# Machine-learning estimates (not first-principles results)

InxAl1−xAs (x = 0.3125)–In0.5Ga0.5As0.375Sb0.625 heterointerface grown on GaSb(001) | ML-HSE06 + spin-orbit coupling (remark: this method failed a lab check) | valence band lineup (In0.3125Al0.6875As measured from In0.5Ga0.5As0.375Sb0.625): -0.58 eV
MgS–GaAs1−xPx (x = 0.125) heterointerface grown on Ge(110) | ML-HSE06 + spin-orbit coupling (remark: this method failed a lab check) | valence band lineup (MgS measured from GaAs0.875P0.125): -2.43 eV
InP/In0.75Al0.1875Ga0.0625P on Al0.0625Ga0.9375Sb(001) | ML-HSE06 + spin-orbit coupling (remark: this method failed a lab check) | valence band lineup (InP measured from In0.75Al0.1875Ga0.0625P): -0.01 eV
In0.125Ga0.875As0.1875Sb0.8125–GaSb heterointerface grown on In0.4375Al0.5625Sb(001) | ML-HSE06 + spin-orbit coupling (remark: this method failed a lab check) | valence band lineup (In0.125Ga0.875As0.1875Sb0.8125 measured from GaSb): -0.02 eV
InxGa1−xP (x = 0.5)–InAs heterointerface grown on AlAs(001) | ML-HSE06 + spin-orbit coupling (remark: this method failed a lab check) | valence band lineup (In0.5Ga0.5P measured from InAs): -0.77 eV
In0.5625Al0.4375As0.875Sb0.125/In0.1875Al0.8125As0.6875Sb0.3125 on In0.5Al0.5As(001) | ML-HSE06 + spin-orbit coupling (remark: this method failed a lab check) | valence band lineup (In0.5625Al0.4375As0.875Sb0.125 measured from In0.1875Al0.8125As0.6875Sb0.3125): 0.04 eV
GaAs1−xSbx (x = 0.125)–Al0.25Ga0.75As0.3125Sb0.6875 heterointerface grown on AlAs0.5625Sb0.4375(001) | ML-HSE06 + spin-orbit coupling (remark: this method failed a lab check) | valence band lineup (GaAs0.875Sb0.125 measured from Al0.25Ga0.75As0.3125Sb0.6875): -0.20 eV
InxAl1−xSb (x = 0.25)–InxAl1−xAs (x = 0.875) heterointerface grown on InP(001) | ML-HSE06 + spin-orbit coupling (remark: this method failed a lab check) | valence band lineup (In0.25Al0.75Sb measured from In0.875Al0.125As): 0.63 eV
InxGa1−xAs (x = 0.6875)–AlxGa1−xSb (x = 0.875) heterointerface grown on InAs(001) | ML-HSE06 + spin-orbit coupling (remark: this method failed a lab check) | valence band lineup (In0.6875Ga0.3125As measured from Al0.875Ga0.125Sb): -0.18 eV
AlxGa1−xP (x = 0.8125)–AlxGa1−xP (x = 0.1875) heterointerface grown on Ge(001) | ML-HSE06 + spin-orbit coupling (remark: this method failed a lab check) | valence band lineup (Al0.8125Ga0.1875P measured from Al0.1875Ga0.8125P): -0.39 eV
In0.4375Al0.5625Sb/GaSb on GaSb(001) | ML-HSE06 + spin-orbit coupling (remark: this method failed a lab check) | valence band lineup (In0.4375Al0.5625Sb measured from GaSb): -0.12 eV
InP–AlAs1−xPx (x = 0.1875) heterointerface grown on GaAs(001) | ML-HSE06 + spin-orbit coupling (remark: this method failed a lab check) | valence band lineup (InP measured from AlAs0.8125P0.1875): 0.32 eV
InxGa1−xAs (x = 0.3125)–In0.4375Al0.0625Ga0.5As heterointerface grown on InP(001) | ML-HSE06 + spin-orbit coupling (remark: this method failed a lab check) | valence band lineup (In0.3125Ga0.6875As measured from In0.4375Al0.0625Ga0.5As): 0.09 eV
InxGa1−xSb (x = 0.4375)–In0.5625Ga0.4375P0.5Sb0.5 heterointerface grown on Al0.9375Ga0.0625Sb(001) | ML-HSE06 + spin-orbit coupling (remark: this method failed a lab check) | valence band lineup (In0.4375Ga0.5625Sb measured from In0.5625Ga0.4375P0.5Sb0.5): 0.37 eV
InP–Al0.25Ga0.75As0.25P0.75 heterointerface grown on InP(001) | ML-HSE06 + spin-orbit coupling (remark: this method failed a lab check) | valence band lineup (InP measured from Al0.25Ga0.75As0.25P0.75): -0.33 eV
AlxGa1−xP (x = 0.8125)–InxAl1−xP (x = 0.0625) heterointerface grown on Al0.375Ga0.625P(001) | ML-HSE06 + spin-orbit coupling (remark: this method failed a lab check) | valence band lineup (Al0.8125Ga0.1875P measured from In0.0625Al0.9375P): 0.02 eV
AlxGa1−xP (x = 0.8125)–Al0.5Ga0.5As0.125P0.875 heterointerface grown on GaP(001) | ML-HSE06 + spin-orbit coupling (remark: this method failed a lab check) | valence band lineup (Al0.8125Ga0.1875P measured from Al0.5Ga0.5As0.125P0.875): -0.31 eV
InxGa1−xAs (x = 0.625)–AlSb heterointerface grown on GaP0.375Sb0.625(110) | ML-HSE06 + spin-orbit coupling (remark: this method failed a lab check) | valence band lineup (In0.625Ga0.375As measured from AlSb): -0.47 eV
GaAs/GaAs0.8125P0.1875 on GaP(001) | ML-HSE06 + spin-orbit coupling (remark: this method failed a lab check) | valence band lineup (GaAs measured from GaAs0.8125P0.1875): 0.12 eV
Si0.625Ge0.25Sn0.125/Si0.59375Ge0.40625 on Si0.25Ge0.75(001) | ML-HSE06 + spin-orbit coupling (remark: this method failed a lab check) | valence band lineup (Si0.625Ge0.25Sn0.125 measured from Si0.59375Ge0.40625): 0.10 eV
InAs0.25P0.75/In0.4375Al0.5625As0.6875Sb0.3125 on AlSb(001) | ML-HSE06 + spin-orbit coupling (remark: this method failed a lab check) | valence band lineup (InAs0.25P0.75 measured from In0.4375Al0.5625As0.6875Sb0.3125): -0.22 eV
InxGa1−xAs (x = 0.125)–Ge heterointerface grown on GaAs(110) | ML-HSE06 + spin-orbit coupling (remark: this method failed a lab check) | valence band lineup (In0.125Ga0.875As measured from Ge): -0.50 eV
In0.1875Ga0.8125As0.6875Sb0.3125–In0.9375Al0.0625As0.5P0.5 heterointerface grown on In0.1875Ga0.8125As(001) | ML-HSE06 + spin-orbit coupling (remark: this method failed a lab check) | valence band lineup (In0.1875Ga0.8125As0.6875Sb0.3125 measured from In0.9375Al0.0625As0.5P0.5): 0.52 eV
GaAs1−xSbx (x = 0.3125)–AlAs1−xPx (x = 0.0625) heterointerface grown on GaAs0.375P0.625(001) | ML-HSE06 + spin-orbit coupling (remark: this method failed a lab check) | valence band lineup (GaAs0.6875Sb0.3125 measured from AlAs0.9375P0.0625): 1.16 eV